Estimates, from a fitted model

# ML-estimated band gap [eV]; ML-estimated melting point [kelvin]; ML-estimated modulus of rigidity [GPa]
SrGa<sub>0.02</sub>In<sub>1.98</sub>P<sub>2</sub>: 0.9 1327 35.4
Cu<sub>0.08</sub>Mg<sub>0.92</sub>F<sub>2</sub>: 5.9 1401 51
LiGa<sub>0.01</sub>In<sub>0.99</sub>S<sub>2</sub>: 3.5 1268 17.5
PdSeS<sub>0.97</sub>Te<sub>0.03</sub>: 0.72 938 21.2
Tb<sub>0.1</sub>Bi<sub>0.9</sub>VO<sub>4</sub>: 2.6 1249 35.8
Gd<sub>4</sub>Si<sub>2</sub>Te<sub>3</sub>O<sub>7</sub>: 2.4 1859 43.6
La<sub>0.6</sub>Gd<sub>0.4</sub>F<sub>3</sub>: 8.4 1429 39.1
MnMg(GeN<sub>2</sub>)<sub>2</sub> (Pna2<sub>1</sub>, orthorhombic): 2.8 1680 82
Na<sub>2</sub>BeSnS<sub>4</sub>: 2.9 1105 13.5
GaP<sub>0.54</sub>Sb<sub>0.46</sub>: 1.5 1151 43.4
Rb<sub>2</sub>NbTlSe<sub>4</sub>: 2.1 1011 7.7
Bi3BMoO9: 2.7 1143 32.2
Cs<sub>5</sub>Zr<sub>4</sub>F<sub>21</sub>: 8.7 835 11.6
Bi<sub>2</sub>WCl<sub>2</sub>O<sub>11</sub>: 3.8 783 19.0
Zn<sub>2</sub>Mo<sub>2.85</sub>Sb<sub>0.15</sub>O<sub>8</sub>: 1.7 1513 70
RbCdB<sub>2.75</sub>Sc<sub>0.25</sub>O<sub>6</sub>: 4.3 1308 27.2